Bi5B5Br2O14 [P1, triclinic] by ML-HSE06 → estimated bandgap energy 3.85 eV
Fe–Y–Co metallic glass (53 at.% Fe, 24 at.% Y and 23 at.% Co) by ML-r2SCAN (remark: a learned potential made the glass; the modulus is about 15% above a fully relaxed glass's) → Young modulus 86 GPa
NbZn/amorphous SiO2 gate stack by ML-r2SCAN (remark: a learned potential made the glass; this method failed a lab check) → effective work function 4.01 eV
a-Si-Sc-O-N (cation ratio Si:Sc = 69:31, N/(N+O) = 0.4) by ML-r2SCAN (remark: a learned potential made the glass) → ΔE_form -2.33 eV per atom
Fe–Y–B metallic glass (58 at.% Fe, 25 at.% Y and 17 at.% B) by ML-r2SCAN (remark: a learned potential made the glass; the modulus is about 15% above a fully relaxed glass's) → Young modulus 88 GPa
a-HfAlSiOx (Hf:Al:Si = 59:23:18) by ML-r²SCAN+rVV10 (remark: a learned potential made the glass) → Young modulus 133 GPa
a-Al-O-N (N/(N+O) = 0.11) by ML-r2SCAN (remark: a learned potential made the glass) → ΔE_form -2.86 eV per atom
a-Ge–Se (4 at.% Ge and 96 at.% Se) by ML-r²SCAN+rVV10 (remark: a learned potential made the glass) → Young modulus 11.5 GPa
ZnCdAg2Cl4 (1 0 2) surface [I-42m, tetragonal] by ML-r2SCAN → surface formation energy 0.14 J m⁻²
Pnma CaTiO3(010) on F-43m ZnSe(110) by ML-r²SCAN+rVV10 with HSE06 band edges → VBO (film − the substrate) -2.19 eV
Pnma LaLuO3(100)/Fm-3m ThO2(110) junction, lattice match 2 by ML-r²SCAN+rVV10 with HSE06 band edges → VBO (film − the substrate) 0.18 eV
Sc6Ti2O [Fm-3m] by ML-r²SCAN+rVV10 → E_f -0.62 eV per atom
In2MgBa2P4 (0 0 1) surface [C2/m, monoclinic], from the bulk band edges by ML-HSE06 → VBM depth below vacuum 2.89 eV
Ba2CuBi [Fm-3m], (110) surface by ML-r2SCAN → VBM depth below vacuum 2.90 eV
Sr2Co6BaS8 [Pbcm, orthorhombic], Sr antisite on the Co site by ML-r²SCAN with HSE06 band edges (remark: further charges may be stable) → (+/0) donor level above the valence band 0.64 eV
Po2AlVO6 [P2_1/c, monoclinic] by ML-r²SCAN+U → hole effective mass mp* 2.10 m_e